Rough figures, taken from calculations and perturbed at random

With approximate r2SCAN, we obtain for Fe in interstitial configuration in the +1 charge state in θ-Al2O3 (unpaired electrons: 3) a long-range migration barrier (along [0 1 0]) of 0.07 eV.
Calculations on Au in interstitial configuration [-1] in zircon, ZrSiO4 with approximate HSE06 yield an activation energy for migration (along [0 0 1]) of 0.37 eV.
With approximate r2SCAN, we obtain for C migration by the vacancy mechanism in BN (space group F-43m) (zinc-blende, on N's site, paired with a vacancy of N, charge 0) a hopping barrier for long-range diffusion (in all three dimensions) of 6.8 eV.
With approximate r2SCAN, we obtain for interstitial Co [+1] in zinc-blende AlAs (unpaired electrons: 2) a rate-limiting migration barrier (in all three dimensions) of 0.98 eV.